Predictions of a model fitted to DFT for known or invented materials (not simulated directly)

- MnZnNiO4 (space group P4/mbm): ML-r2SCAN+U Debye temperature from the first moment of the phonon density of states 730 K